Estimated by a model fitted to DFT

fcc Rh (100) on top of cubic Fe (110) was studied in surrogate r²SCAN+rVV10, where its work of separation equals 5.25 J/m^2.

B20 PdGa (100) on top of cubic LaRh₂ (100) was studied in surrogate r²SCAN+rVV10, where its work of separation equals 2.89 J/m^2.

the CoSi (110)–Ca (111) interface was studied in surrogate r²SCAN+rVV10 (remark: this method has passed no lab check, and failed one on pairs that react), where its work of separation equals 2.45 J/m^2.

Within surrogate r²SCAN+rVV10, the Ti-terminated TiB₂ (0001)–Ca (111) interface (remark: this method has passed no lab check, and failed one on pairs that react) is found to have a work of separation of 2.21 J/m^2.

the Ta₂Si (101)–Ce (001) interface was studied in surrogate r²SCAN+rVV10 (remark: this method has passed no lab check, and failed one on pairs that react), where its work of separation equals 3.13 J/m^2.

Pm-3m HfRu(100) on I41/amd WB(001) was studied in surrogate r²SCAN+rVV10, where its work of separation equals 5.6 J/m^2.

CsCl-type NdCd (111) on top of cubic SrTiO₃ (100) was studied in surrogate r²SCAN+rVV10 (remark: this method failed a lab check: work of separation), where its work of separation equals 2.31 J/m^2.

Within surrogate r²SCAN+rVV10, the N-terminated Ti₃AlN (001)–Ni (001) interface (remark: this method has passed no lab check, and failed one on pairs that react) is found to have a work of separation of 4.01 J/m^2.

Fd-3m C(110) on Fd-3m Ge(110) was studied in surrogate r²SCAN+rVV10, where its work of separation equals 3.72 J/m^2.

I4/mmm Hf3Te2(001) on I4/mmm ZrH2(101) was studied in surrogate r²SCAN+rVV10, where its work of separation equals 0.59 J/m^2.

Within surrogate r²SCAN+rVV10, orthorhombic ZrGe₂ (010) on top of cubic LuRh₂ (111) is found to have a work of separation of 3.76 J/m^2.

tetragonal KInTe₂ (110) on top of tetragonal PbTiO₃ (100) was studied in surrogate r²SCAN+rVV10, where its work of separation equals 0.53 J/m^2.

Within surrogate r²SCAN+rVV10, Fm-3m YSb(100) on P-3m1 SrMg2As2(0001) (remark: this method failed a lab check: work of separation) is found to have a work of separation of 0.72 J/m^2.

hexagonal ScB₂ (0001) on top of cubic HfN (100) was studied in surrogate r²SCAN+rVV10, where its work of separation equals 4.1 J/m^2.

Fm-3m HoAs(100) on Fm-3m ErSb(100) was studied in surrogate r²SCAN+rVV10, where its work of separation equals 0.88 J/m^2.

I222 Ag2BaSnSe4(010) on F-43m GaSb(111)B was studied in surrogate r²SCAN+rVV10, where its work of separation equals 0.72 J/m^2.

β-Mo₂N (001) on top of tetragonal MnO₂ (100) was studied in surrogate r²SCAN+rVV10 (remark: this method failed a lab check: work of separation), where its work of separation equals 2.83 J/m^2.

hexagonal NbSe₂ (0001) on top of hexagonal NiAs (101̄1) was studied in surrogate r²SCAN+rVV10, where its work of separation equals 1.22 J/m^2.

cubic BaF₂ (110) on top of rock-salt LiF (100) was studied in surrogate r²SCAN+rVV10, where its work of separation equals 0.37 J/m^2.

Within surrogate r²SCAN+rVV10, cubic CsF (110) on top of hexagonal AlN (101̄0) is found to have a work of separation of 1.12 J/m^2.

Within surrogate r²SCAN+rVV10, rhombohedral Ni₃Se₂ (101̄1) on top of tetragonal CdAs₂ (110) (remark: this method failed a lab check: work of separation) is found to have a work of separation of 0.74 J/m^2.

Within surrogate r²SCAN+rVV10, cubic Laves phase PrPt₂ (111) on top of hexagonal Ru (101̄1) is found to have a work of separation of 4.16 J/m^2.

Within surrogate r²SCAN+rVV10, rhombohedral LaAlO₃ (0001) on top of orthorhombic BaI₂ (001) is found to have a work of separation of 0.86 J/m^2.

Within surrogate r²SCAN+rVV10, CsCl-type YbIn (100) on top of half-Heusler ZrCoBi (100) (remark: this method failed a lab check: work of separation) is found to have a work of separation of 2.06 J/m^2.